- SbTe (R-3m, no. 166): ML-DFT-r2SCAN resistivity ρ at 300 K 77 μΩ-cm
- BaCu2S2 (I4_1/amd, no. 141), (001) surface: ML-DFT-r2SCAN E_vac − E_VBM 4.28 eV
- Y6Al2C9N20 (R-3c), temperature: 300: ML-DFT-r2SCAN κL (avg., isotopically pure, 300 K, r2SCAN-BTE) 2.38 W m⁻¹ K⁻¹
- amorphous Si50N34H16 (at.%, ρ = 3.221 g/cm³): ML-r2SCAN+rVV10 (remark: a learned potential made the glass) formation energy E_f -0.42 eV atom⁻¹